# Machine-learning estimates for materials that may not exist

LaCuGa2Zn4 in P4/mmm by ML-DFT-r2SCAN -> ε_2^inter(1.25 eV) 27.1
CoZr6 in Fm-3m by ML-DFT-r2SCAN -> ε_2^inter(1.25 eV) 37.3